Estimates from a network trained on simulations for materials that may not exist (not calculations)

[ML-r2SCAN+rVV10] ZrSi3C2N8 in P21/c: formation energy = -0.93 eV/atom
[ML-r2SCAN] Yb2CdSe4 in Fd-3m, (111) surface: surface energy = 0.62 J/m2
[ML-r2SCAN] Al10Pb2O19 in Cmc21, (010) surface plane, from the bulk band edges: ionization potential = 8.00 eV
[ML-r2SCAN+U] Ni10O11 in P-1, neutral oxygen vacancy, under oxygen-rich conditions: formation energy = 2.69 eV
[ML-r2SCAN] Nb8InSb in Cm, (11-2) surface plane: work function = 4.13 eV
[ML-r2SCAN] NdCoGe2 in Cmcm: mean linear thermal expansion at 300 K = 10.8 ppm/K
[ML-r2SCAN] MgTaGe2W in P3: plasma frequency = 2.91 eV
[ML-r2SCAN] Y2Mg2Co in C2/c: plasma frequency = 2.16 eV
[ML-HSE06 with spin–orbit coupling] In0.6875Al0.125Ga0.1875As/Cd0.25Mg0.75S0.3125Se0.6875, (001) orientation, at the in-plane lattice constant of InP (remark: this method failed a lab check): hole barrier from the first layer into the second = 1.61 eV
[ML-r2SCAN+rVV10] tantalum niobium lanthanum oxide glass (Nb/(Ta+Nb+La) = 0.17, La/(Ta+Nb+La) = 0.15) (remark: a learned potential made the glass): density = 6.88 g/cm³
[ML-r2SCAN with HSE06 band edges] interface between Zr3Ir and AlN(10-10) (remark: this method failed a lab check): electron barrier = 2.57 eV
[ML-r2SCAN+rVV10 with HSE06 band edges] Pb(111) on YTaO4(−111) (M′-fergusonite structure): electron barrier = 1.48 eV